Estimates, from a fitted model

# ML-estimated formation enthalpy [eV per atom]; ML-estimated characteristic Debye temperature [kelvins]; ML-estimated indentation hardness [gigapascals]; ML-estimated average volume per atom [Å³ per atom]
Se0.9Mn0.1O2: -0.95 262 2.8 14.58
NaCaF3: -3.72 465 1.2 13.81
FeSn4: -0.02 252 2.3 22.0
TlAg3S3: -0.17 138 0.69 21.9
Tl(AgSe)2: -0.18 133 0.60 24.0
Li2Ge6O13: -2.04 498 8 11.35
Fddd AgH2N: 0.08 219 1.4 11.34
PdNb2O6: -2.35 442 8 11.76
Ni0.8Fe0.2S0.89 (#225): -0.51 381 2.6 14.58
Bi2SeS5: -0.27 186 1.3 24.1
Cu0.95Zn0.05PO5.5H4: -1.48 432 3.6 9.22
YRu2: -0.26 263 5.3 17.71
ReH4NS4: -0.27 201 1.2 16.23
Cs2BaF4: -3.42 190 0.8 24.4
Cs3BiSbCl9: -1.59 150 0.69 33.5
Tl6GaMo3Cl21: -1.19 146 1.0 26.4
Fe2GeIr: -0.21 297 5.2 12.85
LaAlPd4: -0.85 288 5.6 17.72
CoH2SeO5: -1.05 359 2.6 10.68
Pd4N6O19: -0.33 235 1.9 12.88
Co3P (#194): -0.39 425 7.1 10.88
CaIn3: -0.41 199 0.75 25.7
Be7P10: -0.41 683 10 14.09
Na3SeF: -1.92 359 1.3 18.47